Values estimated by a neural network for materials that may not exist.

With ML-r²SCAN+rVV10, we obtain for dilute-limit Al incorporation in As (space group No. 166) a solution energy E_sol (elemental solute reference) of 0.10 eV.
Calculations on a dilute Bi solute in Ta (space group P63/mmc) with ML-r²SCAN yield a solution energy E_sol (elemental solute reference) of 0.66 eV.
Calculations on dilute-limit Ni incorporation in Bi (space group No. 166) with ML-r²SCAN+rVV10 yield a solution energy E_sol (elemental solute reference) of 1.80 eV.
With ML-r²SCAN, we obtain for dilute-limit Y incorporation in Rh a solution energy E_sol (elemental solute reference) of -1.12 eV.
With ML-r²SCAN, we obtain for dilute-limit Ru incorporation in Hf (space group No. 194) a solution energy E_sol (elemental solute reference) of 0.50 eV.
With ML-r²SCAN, we obtain for dilute-limit Ga incorporation in Pd a solution energy E_sol (elemental solute reference) of -2.02 eV.
Calculations on dilute-limit S incorporation in Mn (space group No. 229) with ML-r²SCAN yield a solution energy E_sol (elemental solute reference) of -0.11 eV.
Calculations on dilute-limit In incorporation in Ag (space group No. 194) with ML-r²SCAN yield a solution energy E_sol (elemental solute reference) of -0.25 eV.
With ML-r²SCAN, we obtain for dilute-limit Y incorporation in Zr (space group No. 194) a solution energy E_sol (elemental solute reference) of 0.35 eV.
With ML-r²SCAN+rVV10, we obtain for a dilute Ru solute in P (space group Cmce) a solution energy E_sol (elemental solute reference) of 0.59 eV.
Calculations on dilute-limit Mg incorporation in La (space group No. 194) with ML-r²SCAN yield a solution energy E_sol (elemental solute reference) of -0.10 eV.
With ML-r²SCAN, we obtain for dilute-limit W incorporation in Ir (space group No. 225) a solution energy E_sol (elemental solute reference) of -1.21 eV.
With ML-r²SCAN, we obtain for dilute-limit Si incorporation in Cr (space group No. 229) a solution energy E_sol (elemental solute reference) of -0.51 eV.
Calculations on dilute-limit Al incorporation in C (space group No. 194) with ML-r²SCAN+rVV10 yield a solution energy E_sol (elemental solute reference) of 6.03 eV.